Machine-learning estimates, not calculations

{"formula": "Pnnm NiSb2(010) on P213 CoSi(110)", "xc": "surrogate r2SCAN+rVV10", "ideal work of separation [J/m2]": 1.5}
{"formula": "P6/mmm TaB2(10-11) on R-3m LiPb(11-20)", "xc": "surrogate r2SCAN+rVV10", "ideal work of separation [J/m2]": 1.5}
{"formula": "P21/c MoO2(010) on Pm-3m TbMg(110)", "xc": "surrogate r2SCAN+rVV10", "ideal work of separation [J/m2]": 3.4}
{"formula": "P4/mmm TaRu(101) on P6/mmm ScB2(0001)", "xc": "surrogate r2SCAN+rVV10", "ideal work of separation [J/m2]": 5.8}